Surrogate-model predictions

| Crystal | System | Method | Migration barrier [eV] |
|---|---|---|---|
| 4H-silicon carbide | V_Si-mediated Cr_Si diffusion, q=-2 | ML-predicted HSE06 | 3.59 |